Bi$_{0.5}$Y$_{0.5}$ScO$_3$–Sr$_{0.5}$Ca$_{0.5}$Sn$_{0.25}$Ti$_{0.75}$O$_3$ heterointerface, strained to GdScO$_3$ (001)
functional: an ML model of a dielectric-dependent hybrid with spin–orbit coupling
remark: this method failed a lab check
hole barrier from the first layer into the second: 1.07 eV

Sr4Fe7RhSe2O14 (P-1), (001) surface
functional: ML-r2SCAN+U
ionization potential: 4.38 eV